These calculated values have been blurred a little, so none is exact.

When a GaAs/AlGaAs (Al content 43.75%) heterostructure on In$_{0.125}$Al$_{0.875}$As(001) is treated with approximate HSE06 + spin-orbit coupling, the electron barrier from the first layer into the second is 0.3 eV.
At the approximate HSE level, the transition level below conduction band (0/-1) for the B$_{Si}$–La$_{Hf}$ center in hafnon (hafnium silicate) is 6.10 eV.
Here the metastable transition level below conduction band (+2/+1) for the O$_{P}$–Te$_{P}$ center in zinc-blende gallium phosphide (#216) is given by approximate HSE as about 0.95 eV.
The approximate r2SCAN+rVV10 value of the work of separation for cubic SrTe (100) with a cubic FeSi (100) overlayer is about 1.54 J/m².
If you need the segregation energy at the deepest site for calcium in titanium at 500 K, approximate r²SCAN gives -0.58 eV.
For boron hopping between interstitial positions in tetragonal zirconium dioxide (#137, q = +3) (remark: With this defect the whole of the smaller supercell can distort from the tetragonal structure, and fall in r2SCAN by 0.2 eV), we find the approximate r²SCAN upper bound on the migration barrier (in all three dimensions) to be 1.69 eV.
Within approximate r²SCAN, the transition level above valence band (0/-1) for the C$_{O}$–F$_{i}$ center in alpha-quartz silica (#154) (remark: C_O–F_i can rearrange into a lower defect) comes to about 5.32 eV.
Property: lowest energy found relative to the nearest pair (charge -3, 4.48 Å apart); system: the F$_{O}$–V$_{Ti}$ center in tetragonal STO (#140) (remark: sensitive to the host's soft mode; the perfect host can distort, which the reference lacks; F_O–v_Ti can rearrange into a lower defect); approximate r²SCAN value: about 0.72 eV.
For the W$_{Hf}$–V$_{O}$ center in HZO (#7, ordered alloy phase), the approximate HSE metastable transition level below conduction band (-1/-2) is about 0.78 eV.
According to approximate r²SCAN, the energy relative to the main interface site (in place of Al, in the interior of AlAs) for Be in place of Al or Ga at the interface of AlAs on GaAs(001) (1.56×10¹⁴ per cm²) equals 0.3 eV.
Entry for In for Si in plane 2 (site 4, with 1 Ti and 4 Si as neighbours) at a contact of amorphous Ti0.50Si0.50 on Si, sample 4: approximate r2SCAN (VASP, relaxed, spin orbit: False) shift of the electron barrier = 0.02 eV.
Based on approximate HSE, the binding energy (positive if they attract) (v_O(+2) + H_i(+1) → v_O–H_i(+3)) for the V$_{O}$–H$_{i}$ center in sinoite (disilicon dinitride oxide) (remark: v_O–H_i(+3) is lower with its parts further apart) is estimated at about -2.43 eV.
With approximate r2SCAN+rVV10 with HSE06 band edges, the electron barrier for an orthorhombic WP$_{2}$ (010) contact on rhombohedral YOF (0001) (remark: this method failed a lab check: a barrier's change between two metals on one substrate) is about 4.13 eV.
